At the ML-r2SCAN+rVV10 level, zirconium disilicide (111) (C49 type) with an antimony(0001) overlayer (remark: this method failed a lab check) shows a reversible work per unit area to separate the interface into two free surfaces of 0.69 J/m^2.
According to ML-r2SCAN+rVV10, barium tungstate (101) (scheelite type) with an indium(101) overlayer (remark: this method failed a lab check) has a reversible work per unit area to separate the interface into two free surfaces of 0.40 J/m^2.
At the ML-r2SCAN+rVV10 level, CuPd(110) on B-ended ZrB2(0001) (aluminium diboride structure) (remark: this method failed a lab check) shows a reversible work per unit area to separate the interface into two free surfaces of 4.35 J/m^2.
At the ML-r2SCAN+rVV10 level, Rh(001) on LiYF4(112) (scheelite structure) (remark: this method failed a lab check) shows a reversible work per unit area to separate the interface into two free surfaces of 0.63 J/m^2.
According to ML-r2SCAN+rVV10, silica(001) (α-cristobalite structure) with an osmium(0001) overlayer (remark: this method failed a lab check) has a reversible work per unit area to separate the interface into two free surfaces of 2.26 J/m^2.
According to ML-r2SCAN+rVV10, disilicon dinitride oxide (010) (sinoite type) with a ruthenium aluminide (110) overlayer (remark: this method failed a lab check) has a reversible work per unit area to separate the interface into two free surfaces of 2.39 J/m^2.
According to ML-r2SCAN+rVV10, diplatinum silicide (112) (ThH2 type) with a ruthenium(0001) overlayer (remark: this method failed a lab check) has a reversible work per unit area to separate the interface into two free surfaces of 4.04 J/m^2.
According to ML-r2SCAN+rVV10, palladium silicide (11−21) (Fe2P type) with a Cu3Au(111) overlayer (remark: this method failed a lab check) has a reversible work per unit area to separate the interface into two free surfaces of 2.84 J/m^2.
According to ML-r2SCAN+rVV10, yttrium orthosilicate (−111) (X2 oxyorthosilicate type) with a scandium trialuminide (111) overlayer (remark: this method failed a lab check) has a reversible work per unit area to separate the interface into two free surfaces of 1.12 J/m^2.
According to ML-r2SCAN+rVV10, Nb(110) on C-ended W2C(110) (ζ-Fe2N structure) (remark: this method failed a lab check) has a reversible work per unit area to separate the interface into two free surfaces of 4.44 J/m^2.
At the ML-r2SCAN+rVV10 level, Co(0001) on TiB(210) (FeB structure) (remark: this method failed a lab check) shows a reversible work per unit area to separate the interface into two free surfaces of 4.37 J/m^2.
At the ML-r2SCAN+rVV10 level, La(111) on TiSi2(001) (C54 structure) (remark: this method failed a lab check) shows a reversible work per unit area to separate the interface into two free surfaces of 2.69 J/m^2.